crystal & space group & method & reflectance at the local minimum of the reflection spectrum [%] \\
\hline
intermetallic Ni$_{4}$GaMg$_{3}$ & P31m, no. 157 & ML-DFT-r2SCAN & 36 \\
intermetallic ZrRhAuIn & F$\bar{4}$3m, no. 216 & ML-DFT-r2SCAN & 38 \\
intermetallic Sr$_{4}$Sn$_{2}$Ir$_{3}$Ru & P$\bar{4}$m2, no. 115 & ML-DFT-r2SCAN & 42 \\
SrAgP2 & P4/nmm & ML-DFT-r2SCAN & 15 \\
intermetallic Cr$_{2}$ZrAg$_{3}$ & C2/m, no. 12 & ML-DFT-r2SCAN & 49 \\
intermetallic AgNbRh$_{2}$ & Fm$\bar{3}$m, no. 225 & ML-DFT-r2SCAN & 51 \\
CaHfMgGe$_{7}$Rh$_{5}$ & P4mm, no. 99 & ML-DFT-r2SCAN & 47 \\
praseodymium lanthanum germanide (Pr$_{3}$La$_{4}$Ge$_{4}$) & I$\bar{4}$, no. 82 & ML-DFT-r2SCAN & 45 \\
intermetallic Ca$_{2}$CuGa$_{6}$ & P6/mmm, no. 191 & ML-DFT-r2SCAN & 56 \\
intermetallic Hf$_{3}$Co$_{4}$ & R$\bar{3}$, no. 148 & ML-DFT-r2SCAN & 49 \\
intermetallic ZrTiNi$_{4}$Al$_{2}$ & P$\bar{6}$m2, no. 187 & ML-DFT-r2SCAN & 45 \\
NiPS$_{4}$ & C2/m, no. 12 & ML-DFT-r2SCAN & 28 \\
intermetallic La$_{3}$Ag$_{2}$Ga$_{4}$ & C2/m, no. 12 & ML-DFT-r2SCAN & 50 \\
intermetallic Sm$_{2}$WGa$_{6}$ & I$\bar{4}$m2, no. 119 & ML-DFT-r2SCAN & 50 \\
La4Pd3Au5 & Pm & ML-DFT-r2SCAN & 40 \\
intermetallic In$_{2}$Ni & I4/mcm, no. 140 & ML-DFT-r2SCAN & 56 \\